Machine-learning estimates, not calculations

formula  case  method  remark  ε(+2/0) referenced to the valence band edge [eV]
3C-SiC  complex of Cl substituting for C and a Na interstitial  ML-HSE06  shallow levels aren't counted  2.05